Machine-learning estimates, not calculations

At the estimated r²SCAN+rVV10 level, Fm-3m TiN(100) on P63/mmc NiAs(10-10) shows an ideal work of separation (W_sep) of 1.29 J/m².

At the estimated r²SCAN+rVV10 level, NaNO3(0001) [R-3c] on Ca3VN3(010) [Cmcm] shows an ideal work of separation (W_sep) of 0.8 J/m².

At the estimated r²SCAN+rVV10 level, O-terminated PdCoO2(0001) (delafossite structure) covered by Na(110) (remark: this method has passed no lab check, and failed one on pairs that react) shows a separation work of 3.39 J/m².

According to estimated r²SCAN+rVV10, Pnma Ir3Si4(100) on Cmce BaSiN2(010) (remark: this method failed a lab check: work of separation) has an ideal work of separation (W_sep) of 0.65 J/m².

At the estimated r²SCAN+rVV10 level, Pd4Se(001) [P-42_1c] on HfSi(210) [Pnma] shows an ideal work of separation (W_sep) of 4.08 J/m².

At the estimated r²SCAN+rVV10 level, TiIr3(100) [Pm-3m] on NbN(10-10) [P-6m2] shows an ideal work of separation (W_sep) of 3.77 J/m².

According to estimated r²SCAN+rVV10, MoTe2(0001) [P6_3/mmc] on Ba2ZrO4(001) [I4/mmm] has an ideal work of separation (W_sep) of 0.37 J/m².

At the estimated r²SCAN+rVV10 level, MoSi2(101) [I4/mmm] on SmRh(100) [Pm-3m] shows an ideal work of separation (W_sep) of 4.42 J/m².

At the estimated r²SCAN+rVV10 level, WN(0001) [P-6m2] on TlBr(100) [Pm-3m] (remark: this method failed a lab check: work of separation) shows an ideal work of separation (W_sep) of 0.79 J/m².

According to estimated r²SCAN+rVV10, Er(0001) [P6_3/mmc] on Bi(01-12) [R-3m] has an ideal work of separation (W_sep) of 2.26 J/m².

At the estimated r²SCAN+rVV10 level, ThNi2(10-10) [P6/mmm] on MnSb(10-10) [P6_3/mmc] shows an ideal work of separation (W_sep) of 3 J/m².

At the estimated r²SCAN+rVV10 level, P6422 TaSi2(10-10) on Pnma SrRuO3(100) shows an ideal work of separation (W_sep) of 3.11 J/m².

At the estimated r²SCAN+rVV10 level, SnSe(111) [Cmcm] on ZnTe(110) [F-43m] shows an ideal work of separation (W_sep) of 0.37 J/m².

According to estimated r²SCAN+rVV10, LiPd(10-10) [P-6m2] on Ag2BaSnSe4(010) [I222] (remark: this method failed a lab check: work of separation) has an ideal work of separation (W_sep) of 1.42 J/m².

At the estimated r²SCAN+rVV10 level, Imm2 Cu2SnTe3(010) on Pa-3 PtAs2(100) (remark: this method failed a lab check: work of separation) shows an ideal work of separation (W_sep) of 0.92 J/m².

According to estimated r²SCAN+rVV10, LaPb3(111) [Pm-3m] on Co2AlSi2(0001) [P-3m1] has an ideal work of separation (W_sep) of 1.74 J/m².

At the estimated r²SCAN+rVV10 level, BaNb4O6(001) [P4/mmm] on YRh2(100) [Fd-3m] shows an ideal work of separation (W_sep) of 2.13 J/m².

According to estimated r²SCAN+rVV10, Nb(110) [Im-3m] on CdAs2O6(10-10) [P-31m] (remark: this method failed a lab check: work of separation) has an ideal work of separation (W_sep) of 4.76 J/m².

At the estimated r²SCAN+rVV10 level, Cu(111) [Fm-3m] on CaSe(100) [Fm-3m] (remark: this method failed a lab check: work of separation) shows an ideal work of separation (W_sep) of 0.87 J/m².

According to estimated r²SCAN+rVV10, Ru2Si(010) [Pnma] on MnTiO3(10-14) [R-3] (remark: this method failed a lab check: work of separation) has an ideal work of separation (W_sep) of 1.61 J/m².

According to estimated r²SCAN+rVV10, Pt2Ge3(201) [Pnma] on Mo(100) [Im-3m] has an ideal work of separation (W_sep) of 4.04 J/m².

At the estimated r²SCAN+rVV10 level, ScAl3(111) [Pm-3m] on PbF2(110) [Fm-3m] (remark: this method failed a lab check: work of separation) shows an ideal work of separation (W_sep) of 0.7 J/m².

At the estimated r²SCAN+rVV10 level, Pt2Si(100) [I4/mmm] on ZnFe2O4(100) [Fd-3m] (remark: this method failed a lab check: work of separation) shows an ideal work of separation (W_sep) of 1.9 J/m².

According to estimated r²SCAN+rVV10, CaIn2P2(0001) [P6_3/mmc] on Li2CN2(101) [I4/mmm] has an ideal work of separation (W_sep) of 0.55 J/m².